Task: estimate the ML-DD-RSH-CAM result for In$_6$Re$_2$SeS$_{12}$ [P6$_1$, #169].
Answer: predicted bandgap energy 1.92 eV

Task: estimate the ML-r²SCAN result for largely disordered Ru3Sc on amorphous ZrO2 (remark: a learned potential made the glass).
Answer: work of separation with slabs frozen at the interface geometry 4.14 J/m^2

Task: estimate the ML-r²SCAN with HSE06's shift result for non-crystalline Si$_{27.2}$La$_{6.1}$Ti$_{2.5}$O$_{55.9}$N$_{8.4}$ (remark: a learned potential made the glass; this method failed a lab check).
Answer: predicted optical band gap E$_g$ from the Tauc plot 4.41 eV

Q: What does ML-r²SCAN give for Ti$_4$V$_2$W [R$\bar{3}$m, #166]?
A: The ħω_p is 2.59 eV.

Q: What does ML-r²SCAN with HSE06's shift give for non-crystalline Te-S-Ge (28 at.% S and 19 at.% Ge, balance Te) (remark: a learned potential made the glass; this method failed a lab check)?
A: The predicted optical band gap E$_g$ from the Tauc plot is 0.82 eV.

Task: estimate the ML-r²SCAN result for ordered RuAl$_{0.8}$Ga$_{0.2}$ [P4/mmm, #123].
Answer: predicted bandgap energy 0.00 eV

Q: What does ML-DD-RSH-CAM give for interstitial H in Sr5Te4S [I4/mmm] (remark: further charges may be stable)?
A: The ε(0/+1) − E$_v$ is 1.59 eV.

Q: What does ML-r²SCAN+rVV10 give for ordered AgLaTe$_{1.5}$S$_{0.5}$ [P3m1, #156]?
A: The electron band mass is 0.81 m_0.

Q: What does ML-r²SCAN with HSE06's shift give for non-crystalline Ge-Se-Te-Zr (38 at.% Se, 10 at.% Te and 3 at.% Zr, balance Ge) (remark: a learned potential made the glass; this method failed a lab check)?
A: The predicted optical band gap E$_g$ from the Tauc plot is 0.67 eV.

Task: estimate the ML-r²SCAN with HSE06 band edges result for phosphorus on the sulfur site in Ag$_2$GeS$_3$ [Cmc2$_1$, #36] (at the allowed chemical potentials that minimize its formation energy) (remark: further charges may be stable).
Answer: defect formation enthalpy with the Fermi energy at midgap 0.85 eV

Q: What does ML-r²SCAN give for Rh$_7$Ga$_5$ [Cmmm, #65]?
A: The ħω_p is 3.49 eV.

Q: What does ML-r²SCAN+rVV10 give for monolayer ZrNCl on Rh(100)?
A: The unrelaxed interfacial cleavage energy is 0.54 J/m^2.

Task: estimate the ML-r²SCAN+rVV10 result for non-crystalline Ge-Te (36 at.% Te, balance Ge) (remark: a learned potential made the glass).
Answer: dens. 5.44 g/cc

Task: estimate the ML-r²SCAN result for K$_2$S$_3$Se$_6$ [Pnma, #62] (remark: without LO-TO splitting).
Answer: ω$_{max}$(Γ) 415 1/cm

Task: estimate the ML-r²SCAN+rVV10 result for non-crystalline Si$_{26.1}$Al$_{14.7}$O$_{29.6}$N$_{29.6}$ (remark: a learned potential made the glass).
Answer: dens. 2.91 g/cc

Q: What does ML-HSE06 + SOC give for Zn0.4375Cd0.5625Se/Zn0.5Mg0.5Se0.6875Te0.3125 on GaSb(110) (remark: this method failed a lab check)?
A: The E$_v$(first layer) - E$_v$(second layer) is -0.07 eV.